Ti2Tc3 (I4/mmm) by ML-r²SCAN -> interband ε2 (0.75 eV) 31.0
monoclinic FeCo5Rh2 (No. 14) by ML-r²SCAN -> interband ε2 (0.75 eV) 50.5
Hf8C3Sb2N3 (P-3m1) by ML-r²SCAN -> interband ε2 (0.75 eV) 55
BRhAu8N6 (P4/mmm) by ML-r²SCAN -> interband ε2 (0.75 eV) 15.1
tetragonal WRu2Ge (No. 123) by ML-r²SCAN -> interband ε2 (0.75 eV) 17.0
Zr4TaZn3 (P4/mmm) by ML-r²SCAN -> interband ε2 (0.75 eV) 40.5
Th5Pd2Au (I4/mcm) by ML-r²SCAN -> interband ε2 (0.75 eV) 97
NiGaMo5 (P4/mmm) by ML-r²SCAN -> interband ε2 (0.75 eV) 64
tetragonal LaGa2Co2As3Pt3 (No. 99) by ML-r²SCAN -> interband ε2 (0.75 eV) 32.4
rhombohedral Ti2Cr3Si (No. 166) by ML-r²SCAN -> interband ε2 (0.75 eV) 50.9
Sr2Ca6PtPd (Fm-3m) by ML-r²SCAN -> interband ε2 (0.75 eV) 32.9
monoclinic Ti3BO (No. 11) by ML-r²SCAN -> interband ε2 (0.75 eV) 38.6
monoclinic Y6Au2C (No. 14) by ML-r²SCAN -> interband ε2 (0.75 eV) 30.5
tetragonal Ba2PdSr7 (No. 115) by ML-r²SCAN -> interband ε2 (0.75 eV) 37.8
Y3Cu3In (Cmcm) by ML-r²SCAN -> interband ε2 (0.75 eV) 58
orthorhombic SrPd5In7 (No. 44) by ML-r²SCAN -> interband ε2 (0.75 eV) 67
monoclinic Sb6BiP2S3 (No. 12) by ML-r2SCAN+rVV10 -> interband ε2 (0.75 eV) 16.8
tetragonal SrAl9Ag3Pd28 (No. 123) by ML-r²SCAN -> interband ε2 (0.75 eV) 48.1
orthorhombic Zr3RuAu (No. 63) by ML-r²SCAN -> interband ε2 (0.75 eV) 61
monoclinic Ga8Bi2As (No. 12) by ML-r²SCAN -> interband ε2 (0.75 eV) 66
rhombohedral ScTiSb2 (No. 166) by ML-r²SCAN -> interband ε2 (0.75 eV) 22.3
tetragonal CeCoGa (No. 109) by ML-r²SCAN -> interband ε2 (0.75 eV) 46.3
hexagonal SmMgCu (No. 189) by ML-r²SCAN -> interband ε2 (0.75 eV) 50.8
Ge8Ca2Si (C2/m) by ML-r²SCAN -> interband ε2 (0.75 eV) 9.6